Surrogate-model predictions

crystal & symmetry & system & method & remark & result \\
\hline
SiGe, ordered as zinc blende (the real alloy is random) & - & C on Si's site next to N on Si's site & ML-HSE06 & shallow levels aren't counted & energy of the +1/0 transition above the valence band top 0.27 eV \\
zinc-blende InP & - & N at a site normally held by P and the Ni-on-In substitution side by side & estimated HSE06 & - & binding energy with the Fermi level at the valence band's top 0.04 eV \\
cubic diamond (C) & - & interstitial vanadium atom paired with an interstitial O atom & surrogate hybrid DFT (HSE06) & shallow levels aren't counted & (+/0) CTL above the VBM 2.58 eV \\
hafnon (HfSiO4) & - & Al substituting for Si paired with Ge on the Hf sublattice at nearest-neighbour distance & ML-predicted HSE06 & - & binding energy of the pair in charge state -1 0.36 eV \\
4H-SiC & - & Ti_Si-C_i pair & ML-HSE06 & - & binding energy (positive if they attract) (between neutral defects) 1.17 eV \\
TiSi2 & Fddd & vacancy-mediated Re diffusion, C54, on Ti's site, paired with a vacancy of Ti & ML-r2SCAN & - & diffusion barrier 4.75 eV \\
bulk 2H-MoS2 & - & Re on Mo's site next to W on Mo's site & estimated HSE06 & - & binding energy when E_F lies at the valence band's top -0.19 eV \\
Hf0.5Zr0.5O2 in hafnia's polar orthorhombic form, with Hf and Zr in alternate (001) planes & - & Na_Hf-N_i pair & ML-predicted HSE06 & - & binding energy (positive if they attract) (Fermi level at the conduction band's bottom) -0.14 eV \\
diamond cubic Si & Fd-3m & extra, interstitial Na atom beside interstitial Cl & ML-HSE06 & shallow levels aren't counted & E_C − ε(+2/+1) 0.44 eV \\
θ-Al2O3 & - & fluorine at an oxygen site beside carbon on the oxygen site & ML-estimated HSE06 & - & complex binding energy for total charge +5 -1.72 eV \\
zinc-blende CdTe & - & P occupying one Cd site adjacent to the F_i defect & ML-HSE06 & - & binding energy associated with P_Cd(+1) + F_i(-1) → P_Cd–F_i(0) 0.58 eV \\
ZrO2 & P42/nmc & vacancy-mediated sulfur diffusion, tetragonal, on O's site, paired with a vacancy of O, charge 0 & estimated HSE06 & - & hopping barrier for long-range diffusion 2.7 eV \\
InGaAs2 & P-4m2 & B migration by the interstitial mechanism, ordered zinc-blende, charge -1 & surrogate r2SCAN & - & activation energy for migration 1.04 eV \\
monoclinic HfO2 & P21/c & nearest-neighbor pair of a F interstitial and Se in place of one O atom & ML-predicted HSE06 & shallow levels aren't counted & +5/+3 ionization level above the VBM 1 eV \\
α-quartz SiO2 & P3221 & Br on O's site next to interstitial K & estimated HSE06 & - & pair binding energy at total charge -2 0.12 eV \\
beta-Ga2O3 & - & nitrogen substituting for oxygen beside lanthanum substituting for gallium & ML-HSE06 & shallow levels aren't counted & +4/+3 thermodynamic level (from VBM) 0.83 eV \\
cubic BN & - & Br on N's site next to S on N's site & surrogate HSE06 & - & equilibrium binding energy at the valence band's top -1.51 eV \\
In2O3 & Ia-3 & interstitial ruthenium diffusion, bixbyite, charge +1 & ML-estimated HSE06 & - & migration barrier 1.2 eV \\
hexagonal La2O3 & - & 1NN complex of a single H interstitial with the Fe interstitial & ML-HSE06 & - & energy released by the reaction Fe_i(-2) + H_i(-1) → Fe_i–H_i(-3) 0.07 eV \\
InGaZnO4 & P2/m & W-on-Ga substitution in the first coordination shell of Ti substituting for Zn, an ordered alloy & ML-HSE06 & shallow levels aren't counted & E(+3/+2) − E_VBM 2.86 eV \\
romarchite (SnO) & - & N on the O sublattice as a nearest neighbour of N on the O sublattice & estimated HSE06 & - & energy lowering upon pairing, N_O(-1) + N_O(-1) + 2 h⁺ → N_O–N_O(0) 0.56 eV \\
wurtzite GaN & - & +2 state of interstitial Zr & ML-predicted HSE06 & - & migration barrier 1.86 eV \\
bixbyite Y2O3 & - & S occupying one O site directly beside an interstitial Be atom & ML-predicted HSE06 & - & binding energy (positive if they attract) (Fermi level at the conduction band's bottom) 0.33 eV \\
wurtzite ZnO & P63mc & Ag_Zn-Si_O complex & surrogate HSE06 & shallow levels aren't counted & transition level above valence band (+5/+3) 0.43 eV \\